## Y₃Si₅–InGaP₂(001) interface
ML-r²SCAN results
γ_int: -0.2 J/m2

## YCu₂–indium arsenide (110) interface
ML-r²SCAN results
γ_int: -0.8 J/m2

## diplatinum silicide–3C-SiC(110) interface
ML-r²SCAN results
γ_int: 1.7 J/m2

## RhPb₂–3C-SiC(100) interface
ML-r²SCAN results
γ_int: 1.3 J/m2